# Values estimated by a neural network for real and hypothetical materials (not first-principles results)

| formula | functional | remark | electron injection barrier [eV] |
|---|---|---|---|
| monolayer MoS₂/a-Si₀.₉Al₀.₁O₁.₁₉N₀.₅₁ interface | ML-r2SCAN with hybrid band edges | a learned potential made the glass; this method failed a lab check | 2.7 |